# Estimates from a network trained on simulations for known or invented materials (not simulated directly)

With ML-r2SCAN meta-GGA, we obtain for La2SiBC in P21/m a stiffness matrix element C66 of 46 GPa.
Calculations on SrTaLiBi2 in I-4m2 with ML-r2SCAN meta-GGA yield a colour parameter L* of 67.
With ML-r2SCAN meta-GGA, we obtain for Ge4OF6 in P212121 a maximum thickness-shear electromechanical coupling coefficient k² of 5 %.
Calculations on Li2CdSiTe3O in Cm with ML-r²SCAN+rVV10 and r²SCAN yield a longitudinal piezoelectric d constant maximised over direction of 9 pC/N.
Calculations on TlBiAg2Cl6 in R-3 with ML-r²SCAN+rVV10 shifted to the HSE06 gap yield an index of refraction at 589 nm for light polarized perpendicular to the c-axis of 2.1.
With ML-r2SCAN meta-GGA, we obtain for CaPdAu5 in P4/mmm a stiffness matrix element C12 of 99 GPa.
With ML-r2SCAN meta-GGA, we obtain for Gd3NiAlS7 in P63 a hole effective mass along the c axis of 3 m_0.
With ML-r2SCAN meta-GGA, we obtain for Hf4Mo3 in Cm an unscreened plasma energy (minimum over polarisation directions) of 2.9 eV.
With ML-r2SCAN meta-GGA, we obtain for Sn3Mo15Se19 in P21/m an atomisation energy per atom of 4.4 eV atom⁻¹.
With ML-r2SCAN meta-GGA, we obtain for CdZrO3 in R3c a stiffness matrix element C33 of 229 GPa.
Calculations on Ba2Ir3PtAu4 in P-4m2 with ML-r2SCAN meta-GGA yield a density of states at the Fermi level of 0.57 per eV per atom.
Calculations on HfNiPt2 in P4/mmm with ML-r2SCAN meta-GGA yield a K/μ of 2.1.
With ML-r2SCAN meta-GGA, we obtain for Y2Ru2Hf in C2/c an imaginary part of the dielectric function at 633 nm of 24.
Calculations on BaCuV2O8 in P-3 (300 K) with ML-r²SCAN+U yield an isochoric volumetric heat capacity of 2.3 MJ/(m³ K).
Calculations on LiSc(CO3)2 in C2/c with ML-r²SCAN shifted to the HSE06 gap yield a 589 nm birefringence of 0.18.
With ML-r2SCAN meta-GGA, we obtain for BaB5O7F3 in Cmc21 a stiffness matrix element C33 of 53 GPa.